Estimated by a model fitted to DFT

Compound  Space group  System  Theory  Migration barrier [eV]
germanium dioxide (GeO2)  P4_2/mnm, #136  C hopping between interstitial positions, rutile, doubly positive  ML-r2SCAN  1.68
zirconia (ZrO2)  P4_2/nmc, #137  C hopping between interstitial positions, tetragonal, doubly negative  estimated HSE06  1.62